Estimates, from a fitted model

# ML-estimated thermal conductivity k [W/(m K)]; ML-estimated volume per atom [Å³]
ZnSnP0.82As1.18: 3.04, 24.0
Na3Bi2I6F3: 0.429, 30.6
SrGeAs2: 2.73, 26.0
GdCuSO: 2.11, 15.69
CrSiIr3: 6.8, 13.65
Zr0.58Ti0.42CoSb: 11.9, 17.95
tetragonal Li3SbSe4 (I-42m): 2.37, 24.4
Ga2Ge2O7: 7.9, 11.80